Source of all values: a machine-learned model estimating the named method's output, not calculations or measurements. Some random noise has been added.

With exchange and correlation described by ML-r2SCAN+rVV10, the relaxed work of adhesion for Os(0001) on Pd2Si(11-21) (Fe2P structure) with H at a coverage of 1/2 ML where the two meet (remark: this method has passed no lab check, and failed one on pairs that react) is 3.2 J/m2.
For the interfacial work of separation for In(101) bonded to rock salt-type TiN(110) with 1.19 ML of Cl in between (remark: not checked against measurements), the ML-r2SCAN value is 1.07 J/m2.
The ML-r2SCAN+rVV10 data give the work of adhesion (energy per area to part the interface into relaxed surfaces, leaving the impurity where the energy is lower) for an interface holding an amount of N equivalent to 0.40 ML between Re(0001) and anti-anatase-type Mo2N(001) (remark: this method has passed no lab check, and failed one on pairs that react) as about 3.0 J/m².
Result for a film of Al(001) on Al-ended AlB2(0001) (aluminium diboride structure) with 6.4 Ti atoms per square nanometre at the interface (remark: this method has passed no lab check, and failed one on pairs that react), ML-r2SCAN+rVV10 level, relaxed interfacial work of separation: about 2.7 J/m².
The ML-r2SCAN data give the relaxed work of adhesion for the Be(0001)/aluminium diboride-type YB2(10-11) interface after the addition of an amount of Cl equivalent to 1/3 ML (remark: not checked against measurements) as 0.1 J/m2.
Property: relaxed work of adhesion; system: Co(0001)/Pt-ended delafossite-type PtCoO2(0001) with O at an areal density of 6.3 nm^-2 between film and substrate (remark: this method has passed no lab check, and failed one on pairs that react); ML-r2SCAN+rVV10 value: 3.30 J/m².
The relaxed adhesion energy (work per area to split the interface, minimized over which surface keeps the impurity) for Al3Sc(111) on Zr-ended ZrB2(0001) (aluminium diboride structure) with B impurities at 1.2e15 cm⁻² between them (remark: not checked against measurements), according to ML-r2SCAN, is 3.2 J/m2.
Result for an overlayer of Os(0001) on ZrO2-ended cubic perovskite-type BaZrO3(001) with 6.6e14 atoms/cm² of N at the buried interface (remark: this method failed a lab check: a work of adhesion's change between two substrates), ML-r2SCAN+rVV10 level, work of separation: 0.8 J/m².
The ML-r2SCAN prediction for the relaxed separation work of CuPd(110) in contact with fluorite-type PbF2(111) across an interface containing 5.8e14 N atoms per square centimetre (remark: not checked against measurements) is 0.1 J/m².
Estimated work of separation (relaxed separated slabs minus the joined interface, per unit area, with the impurity on its preferred side) for a layer of Rh(111) on a substrate of zircon-type ZrSiO4(100) with 10.1 atoms of C per square nanometre sandwiched between them (remark: this method failed a lab check: a work of adhesion's change between two substrates) (ML-r2SCAN+rVV10): 0.2 J/m2.
Q: What is the ML-r2SCAN work of separation (relaxed, with the impurity staying on whichever surface gives the lower energy) for Zr-ended orthorhombic perovskite-type CaZrO3(010) coated with Ru(0001), with Mn at a coverage of 1/3 ML at the boundary (remark: not checked against measurements)? A: 2.00 J/m².
Result for Ta(110)/TiN(110) (rock salt structure) with an amount of B equivalent to 1 ML between film and substrate (remark: this method has passed no lab check, and failed one on pairs that react), ML-r2SCAN+rVV10 level, relaxed interfacial work of separation: about 3.7 J/m².
